Surrogate-model predictions

At the estimated HSE06 level, the Be–Ge complex (Be_i–Ge_Zn) in zinc-blende ZnSe shows a binding energy (positive if they attract) (between neutral defects) of 0.65 eV.